{"formula": "Cl in the Au matrix (T = 750 K)", "xc": "ML-r2SCAN", "grain-boundary segregation free energy ΔG_seg [eV]": -0.51}
{"formula": "monolayer Sb2Te3 on Pt3Sn(111)", "xc": "ML-r2SCAN+rVV10", "work of adhesion W_adh for rigid separation [J/m²]": 1.30}
{"formula": "Tl2HgSiSe4", "sg": "I-42m", "xc": "ML-r2SCAN", "electronic dielectric permittivity εel (r2SCAN meta-GGA)": 8.5}
{"formula": "Ba5In4Te2Rh2O21", "sg": "P312", "case": "interstitial O", "xc": "ML-HSE06", "remark": "further charges may be stable", "E(0/+) - E_VBM [eV]": 0.64}
{"formula": "V3Pt on AlP(001)", "xc": "ML-r2SCAN with HSE06 band edges", "remark": "this method failed a lab check", "Ec − EF at the interface [eV]": 0.70}
{"formula": "β-Al0.5In0.25Ga1.25O3/β-AlIn0.5Ga0.5O3 on β-Ga2O3(001)", "xc": "an ML model of a dielectric-dependent hybrid with spin–orbit coupling", "remark": "this method failed a lab check", "VBO (β-Al0.5In0.25Ga1.25O3 relative to β-AlIn0.5Ga0.5O3) [eV]": 0.03}
{"formula": "amorphous Hf70Sr30 oxynitride with 15% N", "xc": "ML-r2SCAN+rVV10", "remark": "a learned potential made the glass", "modulus of elasticity [GPa]": 108}
{"formula": "Ca7NbC4O17F", "sg": "Pc", "case": "Mg on C's site", "xc": "ML-r2SCAN with HSE06 band edges", "remark": "further charges may be stable", "acceptor ionization energy (−/0) [eV]": 1.85}
{"formula": "C14H12Br2N8O4Pd", "sg": "P-1", "xc": "ML-r2SCAN+rVV10", "estimated bandgap [eV]": 1.89}
{"formula": "Y3TaS7", "sg": "C2221", "xc": "ML-r2SCAN", "electronic dielectric constant": 7.84}
{"formula": "ordered Ga0.875Al0.125Sb", "sg": "F-43m", "case": "substitutional Ir impurity at the Ga site (IrGa)", "xc": "ML-HSE06", "remark": "further charges may be stable", "acceptor ionization energy (−/0) [eV]": 0.51}
{"formula": "RbTlGeS3", "sg": "C2/m", "xc": "ML-r2SCAN+rVV10", "elastic shear modulus [GPa]": 7.9}
{"formula": "Ba2SiO4", "sg": "I-43m", "xc": "ML-r2SCAN", "isotope-pure κph at room temperature, averaged over directions (BTE, r2SCAN) [W/mK]": 1.22}
{"formula": "Pt(111)/InN(10-10)", "xc": "ML-r2SCAN+rVV10", "remark": "this method failed a lab check", "W_sep [J/m²]": 2.67}
{"formula": "GaN(000-1) covered by Bi", "xc": "ML-r2SCAN", "interface energy per unit area [J/m²]": 1.47}
{"formula": "Ta2Cu4AgBiS8", "sg": "C2", "xc": "ML-r2SCAN+rVV10", "effective mass of holes [mₑ]": 1.48}
{"formula": "amorphous Ge17Si20Ga9Te54", "xc": "ML-HSE06", "remark": "a learned potential made the glass", "estimated Eg (without band tails) [eV]": 1.55}
{"formula": "BL NbPd2Se3", "xc": "ML-r2SCAN+rVV10", "remark": "this method failed a lab check", "work of separation W_sep [J/m²]": 0.380}
{"formula": "LaY3Cu2", "sg": "P-3m1", "xc": "ML-r2SCAN", "plasma frequency [eV]": 2.80}
{"formula": "Tl2Zn2GaTa3O14", "sg": "C2/m", "xc": "ML-r2SCAN+rVV10", "elastic shear modulus [GPa]": 72}
{"formula": "Mn2ScO5", "sg": "Cmcm", "xc": "ML-r2SCAN", "estimated bandgap [eV]": 0.00}
{"formula": "(100)-oriented SeGe surface", "sg": "Fm-3m", "xc": "ML-BEEF-vdW, on RPBE's structures", "adsorption energy ΔE_O calculated with the BEEF-vdW functional [eV]": 1.05}
{"formula": "Mg2Zn3SeS4", "sg": "I-4m2", "case": "substitutional Al impurity at the Mg site (AlMg)", "xc": "ML-DD-RSH-CAM", "remark": "further charges may be stable", "E(0/+) - E_VBM [eV]": 4.27}
{"formula": "a-Ta0.6Ti0.4O1.97N0.22/GaN heterojunction", "xc": "ML-r2SCAN with hybrid band edges", "remark": "a learned potential made the glass; this method failed a lab check", "conduction band discontinuity (barrier for electrons) [eV]": 0.76}
{"formula": "a-Al0.5Ho0.5O0.91N0.39/GaAs heterojunction", "xc": "ML-r2SCAN with hybrid band edges", "remark": "a learned potential made the glass; this method failed a lab check; 4f levels left out", "conduction band discontinuity (barrier for electrons) [eV]": 1.65}
{"formula": "KThTlSe3", "sg": "C2/c", "xc": "ML-r2SCAN", "isotope-pure κph at room temperature, averaged over directions (BTE, r2SCAN) [W/mK]": 0.81}
{"formula": "Ca4Ag2ZnIn", "sg": "R-3m", "xc": "ML-r2SCAN", "estimated bandgap [eV]": 0.00}
{"formula": "C12H6N2S3", "sg": "P-1", "case": "H vacancy", "xc": "ML-HSE06", "remark": "further charges may be stable", "acceptor ionization energy (−/0) [eV]": 1.87}
{"formula": "(101)-oriented ordered Mg0.5Hg0.5Te surface", "sg": "Cm", "case": "from the bulk band edges", "xc": "ML-r2SCAN", "ionization energy [eV]": 5.55}
{"formula": "a-GeO2-Al2O3-TiO2 (molar ratio 78.7:12.4:9)", "xc": "an ML model of a learned potential", "density [g/cm^3]": 3.22}
{"formula": "PaSbO5", "sg": "Pmma", "xc": "ML-r2SCAN, with HSE06's ε∞", "static dielectric constant ε0": 17.0}
{"formula": "HfSi2O6", "sg": "P42/mmc", "xc": "ML-r2SCAN", "bulk modulus K [GPa]": 188}